{"formula": "N", "sg": "R3̄m", "xc": "ML-r²SCAN+rVV10", "mean linear thermal expansion at 300 K [ppm/K]": 32.5}
{"formula": "Bi2S3", "sg": "R-3m", "xc": "ML-r²SCAN+rVV10", "mean linear thermal expansion at 300 K [ppm/K]": 14.3}
{"formula": "ZnAl₅As₆", "sg": "P4̄m2", "xc": "ML-r²SCAN, quasi-harmonic to first order", "mean linear thermal expansion at 300 K by r2SCAN [10⁻⁶/K]": 5.0}
{"formula": "La₂Ag₂Ir₄O₁₃", "sg": "P3̄1m", "xc": "ML-r2SCAN meta-GGA", "mean linear thermal expansion at 300 K [ppm/K]": 6.5}
{"formula": "Ni3Ga", "sg": "I-4", "xc": "ML-r2SCAN meta-GGA", "mean linear thermal expansion at 300 K [ppm/K]": 12.3}
{"formula": "OAl2", "sg": "Fd-3m", "xc": "ML-r²SCAN, quasi-harmonic to first order", "mean linear thermal expansion at 300 K by r2SCAN [10⁻⁶/K]": 11.8}
{"formula": "MgNbAu2", "sg": "P4/mmm", "xc": "ML-r2SCAN meta-GGA", "mean linear thermal expansion at 300 K [ppm/K]": 13.4}
{"formula": "MnPS₃", "sg": "P2₁/c", "xc": "ML-r²SCAN+rVV10", "mean linear thermal expansion at 300 K [ppm/K]": 13.2}
{"formula": "TiThO₄", "sg": "Pc", "xc": "ML-r2SCAN meta-GGA", "mean linear thermal expansion at 300 K [ppm/K]": 8.5}
{"formula": "Ti3InC2", "sg": "P63/mmc", "xc": "ML-r2SCAN meta-GGA", "mean linear thermal expansion at 300 K [ppm/K]": 7.1}
{"formula": "Zr₂TiC₂", "sg": "P6̄2m", "xc": "ML-r²SCAN, quasi-harmonic to first order", "mean linear thermal expansion at 300 K by r2SCAN [10⁻⁶/K]": 5.6}
{"formula": "MoO", "sg": "P6̄2m", "xc": "ML-r²SCAN+U", "mean linear thermal expansion at 300 K [ppm/K]": 4.7}